A fitted model's guesses for possibly hypothetical materials (not first-principles results):

[ML-r2SCAN+rVV10 with HSE06 band edges] single-layer gallium(II) sulfide contacted by hafnium nitride (100) (remark: this method failed a lab check): electron barrier = 0.6 eV
[ML-r²SCAN] Co5Al4Ge2 (P-3m1, No. 164): formation energy = -0.3 eV/atom
[ML-r2SCAN+rVV10] Ag2BeI4 (Pnma): shear modulus = 8 GPa
[ML-r2SCAN+rVV10 with HSE06 band edges] AgGaTeSe (Cc, No. 9), N_Te center (remark: further charges may be stable): transition level above valence band (0/-1) = 0.0 eV
[ML-r2SCAN on a learned potential's paths] CuScO2 (R-3m), Cu migration by the interstitial mechanism, charge: 1, path: the easiest: migration barrier = 0.2 eV
[ML-r2SCAN+rVV10] amorphous LaZrHfOx (La:Zr:Hf = 37:35:28) (remark: a learned potential made the glass): formation energy = -3.7 eV/atom
[an ML model of a dielectric-dependent hybrid+SOC] β-Al1.25In0.25Ga0.5O3/β-AlxIn1−xGaO3 (x = 0.75) interface on a (010) β-Al0.25Ga1.75O3 substrate (remark: this method failed a lab check): hole barrier from the first layer into the second = -0.2 eV
[ML-r2SCAN+rVV10 with HSE06 band edges] cubic potassium magnesium hydride (110)/rhombohedral molybdenum disulfide (0001): valence offset (film less substrate) = -0.5 eV
[ML-r2SCAN with HSE06 band edges] monoclinic barium orthotitanate, Na_Ba center, in the growth that favours it most (remark: further charges may be stable): formation energy with Fermi level in mid gap = -0.3 eV
[ML-r²SCAN] RbNa2Al3H18O6F18 (P3, No. 143) (remark: without LO-TO splitting): highest zone-center phonon frequency = 3543 cm-1
[ML-r2SCAN on a learned potential's paths] LuSc2NbO7 (C222_1, No. 20), Lu vacancy migration, ion charge: 3, path: the easiest: migration barrier = 2.5 eV
[ML-HSE] ErNbSi (I4/mmm, No. 139) (remark: 4f levels left out): estimated band gap = 0.0 eV